Estimated by a model fitted to DFT

formula & space group & case & functional & result \\
\hline
m-HfO2 & - & complex of a copper interstitial and a sodium interstitial & ML-estimated HSE06 & reaction energy gain for Cu_i(-1) + Na_i(0) → Cu_i–Na_i(-1) 0.48 eV \\
HfSiO4 & I41/amd & La on Hf's site next to S on O's site & ML-HSE06 & E_B (neutral) 1.65 eV \\
beta-Ga2O3 & C2/m & one Ga atom in an interstitial position as a nearest neighbour of a single Ti atom replacing Ga & ML-HSE06 & binding energy associated with Ti_Ga(0) + Ga_i(+1) → Ti_Ga–Ga_i(+1) 0.29 eV \\
2H-WSe2 & P63/mmc & one Ba atom in place of a host W atom next to interstitial N & ML-estimated HSE06 & binding energy with the Fermi level at the valence band's top 0.95 eV \\
low quartz (SiO2) & - & Nb_Si substitutional defect paired with F occupying one O site at nearest-neighbour distance & ML-estimated HSE06 & binding energy, neutral complex from neutral partners 2.3 eV \\
zinc-blende InP & - & Cr_i-H_i pair & ML-predicted HSE06 & complex binding energy for total charge +1 0.77 eV \\
β-Si3N4 & - & complex of yttrium on the silicon site and an iron atom at an interstitial site & ML-estimated HSE06 & binding energy when E_F lies at the valence band's top 1.48 eV \\
cubic BN & - & Cl_N substitution next to P on the N site & surrogate HSE06 & binding energy (positive if they attract) (Cl_N(0) + P_N(0) → Cl_N–P_N(0)) 0.31 eV \\
rock-salt MgO & - & complex of Ag at a Mg site and Lu substituting for Mg & ML-estimated HSE06 & energy lowering upon pairing, Ag_Mg(0) + Lu_Mg(+1) → Ag_Mg–Lu_Mg(+1) 0.1 eV \\
silicon & - & Bi substituting for Si and Pd on the Si sublattice side by side & ML-predicted HSE06 & binding energy in the neutral charge state 0.82 eV \\
wurtzite ZnO & P63mc & Ga in place of one Zn atom next to Re replacing a Zn atom & estimated HSE06 & binding energy (positive if they attract) (Ga_Zn(+1) + Re_Zn(+3) → Ga_Zn–Re_Zn(+4)) -1.35 eV \\
germanium & - & substitutional B on the Ge site and Zn occupying one Ge site on neighbouring sites & surrogate HSE06 & neutral complex dissociation energy -0.6 eV \\